Estimates, from a fitted model

# ML-estimated formation enthalpy [eV/atom]; ML-estimated Debye temperature [K]
RhCuMg3 | -0.28 350
TbSe3 (Cmcm) | -1.33 205
Ca5P3 | -1.24 376
indium thioiodide | -0.67 149
Mn3Eu2Rb2N4 | -0.69 251
Ba2Rb2Te2Se | -1.72 147
Rb2W2O7 | -2.31 275
Ru4Sm5 | -0.29 195